Estimates from a network trained on simulations:

Task: estimate the ML-r2SCAN with HSE06 band edges result for a V(O) center in RuTaO4 (#52) (under the most favorable growth conditions for the defect) (remark: further charges may be stable).
Answer: E_form (EF at midgap) 2.38 eV

Q: What does ML-HSE give for Sr12Mg4Al3CoO24 (#4)?
A: The predicted band-gap energy is 1.98 eV.

Q: What does ML-r²SCAN give for Li3CaSbO5 (#2)?
A: The electronic part of the relative permittivity (εel) is 3.25.

Task: estimate the ML-r2SCAN+rVV10 result for InScCoGa (331) (#216).
Answer: γ_surf 1.38 J/m²

Task: estimate the ML-r2SCAN, quasi-harmonic to first order result for LaCuSb (#194).
Answer: average linear CTE at 300 K (r2SCAN) 12.2 ppm/K

Q: What does ML-r²SCAN give for the AlN(0001)–LaSi2 interface?
A: The interface energy E_int is 1.45 J/m².

Q: What does ML-HSE06 with spin-orbit coupling where it matters, over all directions give for GeSb2Br2 (#166)?
A: The electron effective mass m* is 0.231 m_e.

Q: What does ML-HSE give for KYTiO4 (#10)?
A: The predicted band-gap energy is 4.40 eV.

Task: estimate the ML-HSE result for Au2S (101) (#107) (from the bulk band edges).
Answer: ionization potential 6.27 eV

Task: estimate the ML-r2SCAN+rVV10 result for P63/mmc Cr2AlC(0001) on Fd-3m C(111) (remark: this method failed a lab check).
Answer: work of separation 6.65 J/m²

Q: What does ML-r2SCAN with HSE06 band edges give for Ge on P's site in FePO4 (I41md) (in the growth that favours it most) (remark: further charges may be stable)?
A: The E_form (EF at midgap) is 0.75 eV.

Task: estimate the ML-r2SCAN+rVV10 result for Sr(001)/rhombohedral perovskite-structured LaAlO3(11−20) (remark: this method failed a lab check).
Answer: work of separation 0.97 J/m²